Estimated by a model fitted to DFT

ML-r2SCAN+rVV10 gives D03 Fe<sub>3</sub>Al(100) covered by cubic Pd<sub>3</sub>Sn(111) a work of separation per unit area of 3.1 J m-2. ML-r2SCAN+rVV10 predicts that La(111) on Sr-ended SrHfO3(010) (orthorhombic perovskite structure) (remark: this method failed a lab check: a work of adhesion's change between two substrates) has an interface separation energy of 1.3 J m-2.